| compound | space group | case | theory | diffusion energy barrier [eV] |
|---|---|---|---|---|
| CeMgN2 | Pnma | cerium vacancy migration, ion charge: 2, path: the easiest | ML-r²SCAN on a learned potential's paths | 2.50 |
| CdAl4As4Te | R3m | cadmium interstitial migration, ion charge: 2, path: the easiest | ML-r²SCAN on a learned potential's paths | 0.32 |